{"formula": "ScBi3O6", "sg": "R-3", "xc": "ML-r2SCAN+rVV10 shifted to the HSE06 gap", "real part of the complex refractive index at 589 nm": 2.40}
{"formula": "Ga3Ni2Zr", "sg": "P6/mmm", "xc": "ML-r2SCAN meta-GGA", "B [GPa]": 153}